Surrogate-model predictions

Within ML-estimated r2SCAN+rVV10, cubic HoTl (110) grown on trigonal Ti3O (0001) is found to have a work of separation of 3.1 J m-2.
Within ML-estimated r2SCAN+rVV10, the interface between Ca (001) and Si-terminated CoSi (111) (remark: this method has passed no lab check, and failed one on pairs that react) is found to have a work of separation of 2.67 J m-2.
fcc Pd (111) grown on orthorhombic Cu2GeTe3 (101) was studied in ML-estimated r2SCAN+rVV10, where its work of separation equals 2.25 J m-2.
Within ML-estimated r2SCAN+rVV10, cubic Ni3Ge (110) grown on monoclinic HfTe3 (001) is found to have a work of separation of 2.01 J m-2.
tetragonal MnIr (112) grown on tetragonal BaTiO3 (100) was studied in ML-estimated r2SCAN+rVV10 (remark: this method failed a lab check: work of separation), where its work of separation equals 1.93 J m-2.
hexagonal Dy (10-10) grown on hexagonal Hf3Al3C5 (0001) was studied in ML-estimated r2SCAN+rVV10, where its work of separation equals 2.86 J m-2.
Within ML-estimated r2SCAN+rVV10, cubic Laves phase PrPt2 (100) grown on tetragonal Pd4Se (100) is found to have a work of separation of 3.75 J m-2.
P6/mmm YGa2(10-11) on I4/mmm Pa(101) was studied in ML-estimated r2SCAN+rVV10, where its work of separation equals 2.64 J m-2.
P42/nmc ZrO2(101) on I41/a SrMoO4(101) was studied in ML-estimated r2SCAN+rVV10, where its work of separation equals 0.82 J m-2.
body-centered tetragonal In (001) grown on MAX-phase Zr2InN (0001) was studied in ML-estimated r2SCAN+rVV10, where its work of separation equals 2.88 J m-2.
bcc Mo (111) grown on cubic TiW (100) [bcc (100)] was studied in ML-estimated r2SCAN+rVV10, where its work of separation equals 4.8 J m-2.
Fd-3m YPt2(110) on Pnma YScO3(100) was studied in ML-estimated r2SCAN+rVV10 (remark: this method failed a lab check: work of separation), where its work of separation equals 1.85 J m-2.
Within ML-estimated r2SCAN+rVV10, tetragonal WSi2 (001) grown on cubic K2O (111) (remark: this method failed a lab check: work of separation) is found to have a work of separation of 0.5 J m-2.
Within ML-estimated r2SCAN+rVV10, P-62m CaAgP(10-10) on Fm-3m GeTe(100) is found to have a work of separation of 1.24 J m-2.
monoclinic MoO2 (10-1) grown on rhombohedral Sr2NI (10-14) was studied in ML-estimated r2SCAN+rVV10 (remark: this method failed a lab check: work of separation), where its work of separation equals 0.86 J m-2.
Within ML-estimated r2SCAN+rVV10, cubic YZn (110) grown on anti-bixbyite Mg3P2 (110) (remark: this method failed a lab check: work of separation) is found to have a work of separation of 1.76 J m-2.